Estimates for ideal, clean interfaces

the HfGe2(021)/InAs(110) interface was studied in ML-estimated r2SCAN+rVV10 (remark: this method failed a lab check: work of separation), where its work of separation equals 0.88 J/m².
Within ML-estimated r2SCAN+rVV10, Pbcn V2C(110) on P2/c InTaO4(010) (remark: this method failed a lab check: work of separation) is found to have a work of separation of 3.1 J/m².
the LaRu2(100)/TbN(100) interface was studied in ML-estimated r2SCAN+rVV10 (remark: this method failed a lab check: work of separation), where its work of separation equals 2.19 J/m².
Within ML-estimated r2SCAN+rVV10, P6/mmm NbAu2(11-20) on C2/m Ni3Sn4(20-1) is found to have a work of separation of 2.78 J/m².
the VH2(110)/Ti2O(0001) interface was studied in ML-estimated r2SCAN+rVV10, where its work of separation equals 3.9 J/m².
Within ML-estimated r2SCAN+rVV10, the Pd2Si(0001)/LaRu2(111) interface is found to have a work of separation of 2.78 J/m².
the BaAl2O4(0001)/BeO(0001)B interface was studied in ML-estimated r2SCAN+rVV10, where its work of separation equals 2.38 J/m².
the interface between La(111) and CaCO3(10−14) was studied in ML-estimated r2SCAN+rVV10 (remark: this method failed a lab check: a work of adhesion's change between two substrates), where its work of separation equals 0.84 J/m².
Cu(111) on TiAl-ended Ti3AlC(001) (antiperovskite structure) was studied in ML-estimated r2SCAN+rVV10 (remark: this method has passed no lab check, and failed one on pairs that react), where its work of separation equals 3.07 J/m².
Within ML-estimated r2SCAN+rVV10, P6/mmm ScB2(10-11) on Im-3m V(110) is found to have a work of separation of 4.26 J/m².
Within ML-estimated r2SCAN+rVV10, F-43m AlAs(100) on P42/nmc Zn3P2(001) is found to have a work of separation of 1.42 J/m².
Within ML-estimated r2SCAN+rVV10, the interface between In(101) and CaWO4(112) (remark: this method failed a lab check: a work of adhesion's change between two substrates) is found to have a work of separation of 0.43 J/m².
Within ML-estimated r2SCAN+rVV10, the LaRhO3(100)/CaTiO3(100) interface is found to have a work of separation of 3.11 J/m².
the YF3(010)/KNO3(11-20) interface was studied in ML-estimated r2SCAN+rVV10, where its work of separation equals 0.4 J/m².
Within ML-estimated r2SCAN+rVV10, P63/mmc Ti2GaC(0001) on I41/amd SrCu2O2(100) (remark: this method failed a lab check: work of separation) is found to have a work of separation of 2.75 J/m².
I4/m Nb21S8(100) on Pnma BaH2(001) was studied in ML-estimated r2SCAN+rVV10 (remark: this method failed a lab check: work of separation), where its work of separation equals 1.43 J/m².
the Ir3Si4(100)/Nb3Au(100) interface was studied in ML-estimated r2SCAN+rVV10, where its work of separation equals 4.23 J/m².
the TaAs2(20-1)/LuS(100) interface was studied in ML-estimated r2SCAN+rVV10, where its work of separation equals 2.03 J/m².
the Sc2C(01-11)/V3Si(100) interface was studied in ML-estimated r2SCAN+rVV10, where its work of separation equals 3.13 J/m².
the YH2(110)/Ba2ZnSb2(010) interface was studied in ML-estimated r2SCAN+rVV10 (remark: this method failed a lab check: work of separation), where its work of separation equals 0.83 J/m².
Within ML-estimated r2SCAN+rVV10, the LaCd(110)/KLaO2(10-14) interface (remark: this method failed a lab check: work of separation) is found to have a work of separation of 0.84 J/m².
the interface between Ta(110) and BeAl2O4(101) was studied in ML-estimated r2SCAN+rVV10 (remark: this method failed a lab check: a work of adhesion's change between two substrates), where its work of separation equals 2.17 J/m².
Within ML-estimated r2SCAN+rVV10, the Na(110)/ZnSiAs2(110) interface (remark: this method failed a lab check: work of separation) is found to have a work of separation of 1.17 J/m².
P-3m1 Ta2C(10-10) on I4/mmm TiAl3(101) was studied in ML-estimated r2SCAN+rVV10, where its work of separation equals 5.41 J/m².